Estimates, from a fitted model

# ML-estimated Debye characteristic temperature [K]; ML-estimated formation enthalpy [eV/atom]; ML-estimated total thermal conductivity [W/(m K)]
Sn2TeOs = 220 -0.16 10
Ta0.02Ru0.98B2 = 700 -0.31 45
Mn1.2768Co1.3832Rh5B2 = 360 -0.34 13
NiBP2HPbO9 = 470 -2.11 2.0
RhCoSr3O6 = 350 -2.27 2.0
Ba2Pd2CaN2O2 = 300 -1.41 3.0
Yb1.95Sr0.05Ga10Ru3 = 290 -0.49 12
Bi4SnO7 = 260 -1.35 1.2
orthorhombic Ce3B6Cr8 (Fmmm) = 500 -0.37 14
CuCoZr2Sb2 = 340 -0.65 11
HfZnCd2Te3Se2 = 170 -0.76 0.9
Ga3Ni2B2N3 = 440 -0.47 20
trigonal HgTa2Ba3O9 (P-3m1) = 310 -2.98 1.7
GaZn3Cu6 = 320 -0.13 74
Ir2ZrMg = 340 -0.77 14
BaCu2GeS2Se2 = 260 -0.91 0.79
In8Mn11Yb5 = 250 -0.24 3.4
In16Pd7Ti6 = 250 -0.46 10
HoMgPb = 220 -0.55 11
Zr0.58Rh0.36Se1.8S0.2 = 220 -1.09 2.9
TiLaHf = 190 -0.01 6.9
TeInNi2 = 210 -0.28 20
Tb4Mn2As5 = 270 -1.25 2.1
hexagonal Ta1.03Si0.04Se1.96 (P-6m2) = 200 -0.89 3.6
Fe3GdAs2 = 320 -0.57 5.6
Ti3As = 330 -0.71 5.1
AuCo = 250 0.10 45
NbB2C2 = 870 -0.36 53
Zn9S8 = 340 -1.05 22
Ti4LaP12 = 550 -0.84 4.9
VTiTa = 240 -0.03 16
RhNiBa3O6 = 290 -2.19 1.8